Predictions of a model fitted to DFT for known or invented materials (not first-principles results)

According to ML-r²SCAN+rVV10, quasi-harmonic to first order, Cu2CoSiTe4 (space group I-42m) has a mean linear thermal expansion at 300 K by r2SCAN of 8.5 10⁻⁶/K.